ML-r2SCAN meta-GGA gives amorphous SiO2/HfO2 with an oxide layer of Na (remark: a learned potential made the glass; this method failed a lab check; the HfO2 is largely crystalline) a shift in threshold voltage of -1.634 V.

ML-r2SCAN meta-GGA predicts that tetragonal AlTiTaO6 in P42nm has a bulk modulus B of 241 GPa.

ML-r2SCAN meta-GGA predicts that the neutral V_La defect in orthorhombic LaYCoGe2 in Cmmm (at the La-rich extreme) has an E_f of 3.86 eV.

ML-HSE06 with spin–orbit coupling gives In0.75Al0.25As/InAs0.25P0.75 on GaP0.375Sb0.625(110) (remark: this method failed a lab check) a valence band step from InAs0.25P0.75 to In0.75Al0.25As of 0.24 eV.